Values estimated by a neural network for known or invented materials (not first-principles results)

When Al3Ag3Au2 (space group P-62m) is calculated with ML-DFT-r2SCAN, the bulk modulus B0 is 114 GPa.
We ran ML-DFT-r2SCAN on monoclinic Ra2BaLaPd4 (space group Pm) and found that its bulk modulus B0 is 35.9 GPa.
We ran ML-DFT-r2SCAN on triclinic Mg3SnP2Se2 (space group P1) and found that its bulk modulus B0 is 52 GPa.
When monoclinic ScPr2Ga6 (space group C2/m) is calculated with ML-DFT-r2SCAN, the bulk modulus B0 is 76 GPa.